Machine-learning estimates, not calculations

{"formula": "VH2(111)/HfTe3(001) interface", "xc": "ML-predicted r2SCAN+rVV10", "separation work [J m⁻²]": 0.81}
{"formula": "BaSe3(001)/MgS(100) interface", "xc": "ML-predicted r2SCAN+rVV10", "separation work [J m⁻²]": 0.26}
{"formula": "Fm-3m Ni(110) on Pca21 PtGeSe(100)", "xc": "ML-predicted r2SCAN+rVV10", "remark": "this method failed a lab check: work of separation", "separation work [J m⁻²]": 2.6}
{"formula": "Pm-3m TbHg(100) on Im-3m K(100)", "xc": "ML-predicted r2SCAN+rVV10", "separation work [J m⁻²]": 0.85}
{"formula": "Ta2GaC(0001)/LaVO4(010) interface", "xc": "ML-predicted r2SCAN+rVV10", "remark": "this method failed a lab check: work of separation", "separation work [J m⁻²]": 1.94}
{"formula": "I4/mcm Hf2Si(211) on P63/mmc ZrNi3(10-11)", "xc": "ML-predicted r2SCAN+rVV10", "separation work [J m⁻²]": 4.55}
{"formula": "Zr(0001)/Na2O(110)", "xc": "ML-predicted r2SCAN+rVV10", "remark": "this method failed a lab check: a work of adhesion's change between two substrates", "ideal work of separation (W_sep) [J m⁻²]": 1.86}
{"formula": "KHgF3(100)/rhombohedral LaAlO3(10-14) interface", "xc": "ML-predicted r2SCAN+rVV10", "separation work [J m⁻²]": 2.47}
{"formula": "LiB3O5(100)/ScAlO3(001) interface", "xc": "ML-predicted r2SCAN+rVV10", "separation work [J m⁻²]": 2.22}
{"formula": "Ti3Al(0001)/CoSi2(111) interface", "xc": "ML-predicted r2SCAN+rVV10", "separation work [J m⁻²]": 3.99}
{"formula": "Fddd TiSi2(111) on Fm-3m RbBr(100)", "xc": "ML-predicted r2SCAN+rVV10", "remark": "this method failed a lab check: work of separation", "separation work [J m⁻²]": 0.31}
{"formula": "Pd3Sn(111)/CaPdF6(11-20) interface", "xc": "ML-predicted r2SCAN+rVV10", "remark": "this method failed a lab check: work of separation", "separation work [J m⁻²]": 1.08}
{"formula": "P4/nmm PbBrF(001) on Pn-3m SiC2N4(100)", "xc": "ML-predicted r2SCAN+rVV10", "separation work [J m⁻²]": 0.44}
{"formula": "AlB2-type YSi2(10-11)/LaMg2(111) interface", "xc": "ML-predicted r2SCAN+rVV10", "separation work [J m⁻²]": 1.97}
{"formula": "YCu5(10-10)/Co2B(110) interface", "xc": "ML-predicted r2SCAN+rVV10", "separation work [J m⁻²]": 3.73}
{"formula": "Sn(110)/HfTe3(001) interface", "xc": "ML-predicted r2SCAN+rVV10", "separation work [J m⁻²]": 0.56}